Estimates for ideal, clean interfaces

We ran surrogate r²SCAN+rVV10 on R-3m RbDyO2(10-14) on Fd-3m Gd2Sn2O7(110) and found that its work of separation is 1.08 J/m².